Surrogate-model predictions

P63mc Ru7B3(10-10) on P3121 BeF2(10-10) by estimated r²SCAN+rVV10 (remark: this method failed a lab check: work of separation) => work of separation 0.9 J/m²
LiO (0001) on CuInS2 (101) by estimated r²SCAN+rVV10 => work of separation 0.5 J/m²
YF3 (010)–CoAl (110) interface by estimated r²SCAN+rVV10 (remark: this method failed a lab check: a work of adhesion's change between two substrates) => work of separation 0.3 J/m²
P63/mmc Lu(0001) on P6/mmm AlB2(0001) by estimated r²SCAN+rVV10 => work of separation 4.3 J/m²
AlN (11−20)–Pd (111) interface by estimated r²SCAN+rVV10 (remark: this method failed its lab check) => work of separation 2.3 J/m²
tetragonal MoO2 (001) on NiMnSb (111) by estimated r²SCAN+rVV10 => work of separation 2.6 J/m²
IrGe4 (0001) on CoSi2 (111) by estimated r²SCAN+rVV10 => work of separation 2.8 J/m²
ZrC (100) on BaHI (001) by estimated r²SCAN+rVV10 (remark: this method failed a lab check: work of separation) => work of separation 0.4 J/m²